Source of all values: a machine-learned model estimating the named method's output, not calculations or measurements. Some random noise has been added.

If ML-DFT-HSE06 is used for a C substitutional on O complexed with Zn in an interstitial position (C<sub>O</sub>–Zn<sub>i</sub>) in beta-Ga<sub>2</sub>O<sub>3</sub> (C2/m, No. 12), the resulting pairing energy (neutral pair from neutral constituents, positive if bound) is about 1.8 eV.
The ML-DFT-r2SCAN value of the interfacial segregation energy (energy at the preferred interface site, taking the semiconductor interior as zero) for a single boron interstitial in the interfacial region of Li/Si (100) (remark: an idealized interface) is -4.2 eV.
The interface segregation energy (referenced to the dopant inside the semiconductor, negative if the best interface site attracts it) that ML-DFT-r2SCAN assigns to a single manganese interstitial in the interfacial region of PdGe (MnP type)/Si (111) (remark: an idealized interface) is about -2.27 eV.
We report the ML-DFT-HSE06 interstitial binding energy (relative to the existing neutral cluster and a distant neutral interstitial, positive if bound) for an extra niobium atom between lattice sites attached to a vacant site bordered by four In in substitutional positions in Si as about 0.74 eV.
The ML-DFT-HSE06 value of the binding energy (positive if they attract) (between neutral defects) for Ru at an interstitial site neighboring substitutional vanadium in Si is 1.7 eV.
The predicted association energy (energy cost of separating the pair) for neutral defects for the Cu–vacancy complex (Cu_i–v_O) in rutile (O2Ti), using ML-DFT-HSE06, is about 0.4 eV.
Within the ML-DFT-r2SCAN approximation, the segregation energy per atom (most stable interface position minus a position inside the semiconductor) for the CoSi$_2$/SiGe (100) interface with substitutional tin on the Si site (remark: an idealized interface) takes the value -0.3 eV.
ML-DFT-r2SCAN predicts the relaxed work of separation (cost per unit area of detaching the film, with the impurity on the more favourable face) for Cd (0001) on tetragonal zirconia-type ZrO$_2$ (101) with 4.4 manganese atoms per square nanometre where the two meet (remark: not checked against measurements) to be 0.4 J/m2.
Q: What is the ML-DFT-HSE06 binding energy (positive if they attract) (between neutral defects) for a pair made of a substitutional phosphorus dopant and a substitutional palladium dopant in Si? A: 2.3 eV.
At the ML-DFT-r2SCAN level, the relaxed work of separation (impurity left on the energetically preferred surface) for an overlayer of Co (0001) on YOF (0001) with 8.1 chromium atoms per square nanometre at the buried interface (remark: not checked against measurements) is 1.07 J/m2.
ML-DFT-HSE06 puts the binding energy (positive if they attract) (between neutral defects) for C on Si's site next to Cr on Si's site in α-quartz SiO2 (P3221) at about 1.5 eV.
Our ML-DFT-HSE06 estimate of the binding energy Eb for neutral pair from neutral constituents (> 0 is attractive) for Be on Ge's site next to Y on Si's site in zinc-blende SiGe (F-43m, an ordered alloy) is 1.52 eV.
